Surrogate-model predictions

When the Al_La-C_La pair in hexagonal La2O3 is calculated with surrogate HSE06 (remark: shallow levels aren't counted), the charge transition level (+4/+3) below the conduction band minimum is 4.93 eV.
We ran ML-predicted HSE06 on the Hf_Zr-Zn_Zr pair in monoclinic ZrO2 in P21/c (remark: shallow levels aren't counted) and found that its E_C − ε(-1/-2) is 4.01 eV.
We ran ML-estimated HSE06 on Sc at a Ga site beside Re substituting for Ga in zinc-blende GaAs (remark: shallow levels aren't counted) and found that its 0/-1 thermodynamic level below the CBM is 0.08 eV.
We ran ML-HSE06 on Al substituting for Si adjacent to the Ag_Si substitutional defect in HfSiO4 in I41/amd (remark: shallow levels aren't counted) and found that its charge transition level (0/-1) below the conduction band minimum is 6.22 eV.
When Ag replacing a Cd atom paired with Ge substituting for Cd in zinc-blende CdTe in F-43m is calculated with ML-estimated HSE06 (remark: shallow levels aren't counted), the distance of the +1/-1 level below the conduction band is 0.38 eV.
We ran estimated HSE06 on the F_i defect as a nearest neighbour of interstitial C in zinc-blende ZnS in F-43m (remark: shallow levels aren't counted) and found that its transition level below conduction band (0/-1) is 1.64 eV.
We ran surrogate HSE06 on C on Si's site next to F on Si's site in diamond cubic Si in Fd-3m (remark: shallow levels aren't counted) and found that its transition level below conduction band (0/-1) is 0.19 eV.
We ran ML-estimated HSE06 on substitutional tantalum on the silicon sublattice beside substitutional tin on the silicon sublattice in β-Si3N4 (remark: shallow levels aren't counted) and found that its charge transition level (-1/-2) below the conduction band minimum is 1.26 eV.